Machine-learning estimates, not calculations

1. HfO2 [Pca21], Zr on Hf's site next to interstitial H: ML-HSE06 hybrid DFT E$_{bind}$ (> 0 is attractive) for $\mathrm{Zr_{Hf}}^{×}$ + $\mathrm{H_{i}}$′ → ($\mathrm{Zr_{Hf}}$-$\mathrm{H_{i}}$)′ 0.11 eV
2. GaN, pair made of interstitial nitrogen and gallium-site cadmium ($\mathrm{N_{i}}$–$\mathrm{Cd_{Ga}}$): surrogate HSE06 hybrid DFT E$_{bind}$ (> 0 is attractive) for $\mathrm{Cd_{Ga}}$′ + $\mathrm{N_{i}}^{•}$ → ($\mathrm{Cd_{Ga}}$-$\mathrm{N_{i}}$)$^{×}$ 0.84 eV